Neural-network predictions for known or invented materials:

formula  symmetry  system  method  remark  result
NbOsSb(100) [F-43m] covered by orthorhombic LaOS(201)  -  -  ML-r2SCAN+rVV10 with HSE06 band edges  -  valence offset (film less substrate) -0.60 eV
Ag2MgSiTe4  I-4  neutral Ag vacancy, Ag-rich  ML-r2SCAN+rVV10  -  formation energy 0.47 eV
tetragonal MoHg2Si2(102)  P4/mmm  -  ML-DFT-r2SCAN  -  surface energy 0.68 J/m2
tetragonal SrWO4 (strontium tungsten oxide)  P4/nbm  F dopant on an O site  ML-DFT-HSE06  further charges may be stable  transition level above valence band (+1/0) 3.96 eV
body-centered tetragonal In(101)/orthorhombic InGaN2(100) [wurtzite (11-20)] interface  -  -  ML-r2SCAN+rVV10 with HSE06 band edges  this method failed a lab check  electron barrier 0.05 eV
β-(InxGa1−x)2O3 (x = 0.125)/β-(InxGa1−x)2O3 (x = 0.25) heterojunction grown on β-Al0.25In0.25Ga1.5O3(010)  -  -  an ML model of a dielectric-dependent hybrid with spin–orbit coupling  this method failed a lab check  hole barrier from the first layer into the second -0.07 eV
Nb3W on amorphous Al2O3  -  -  ML-DFT-r2SCAN  a learned potential made the glass  unrelaxed work of separation 2.82 J/m²
amorphous (HfO2)0.601(La2O3)0.238(Ta2O5)0.161  -  -  ML-r2SCAN+rVV10  a learned potential made the glass  density 7.99 g/cm³
amorphous (ZrO2)0.53(TiO2)0.26(HfO2)0.21  -  -  ML-r2SCAN+rVV10  a learned potential made the glass  formation energy -3.59 eV/atom
monoclinic BaNb2TeO9(10-2)  P2_1  from the bulk band edges  ML-DFT-r2SCAN  -  ionization energy 7.30 eV
In(101) deposited on TaN-terminated Ta2N(10−11)  -  -  ML-r2SCAN+rVV10  this method failed a lab check  work of separation 1.71 J/m²
BiCu3O2(SeO3)2Cl francisite  -  -  ML-DFT-HSE06  -  predicted band gap 3.21 eV
cubic CdY2O4  Fd-3m  Cd-on-Y antisite  ML-r2SCAN with HSE06 band edges  further charges may be stable  transition level above valence band (0/-1) 1.09 eV
triclinic Ca2YPb9  P1  -  ML-DFT-r2SCAN  -  phonon-limited resistivity at 300 K 55 μΩ cm
monoclinic Sc2Si4O11  C2/c  -  ML-DFT-r2SCAN  -  formation energy -3.26 eV/atom
orthorhombic Zr2Sc2NbIr  Pmm2  -  ML-DFT-r2SCAN  -  plasma frequency 3.16 eV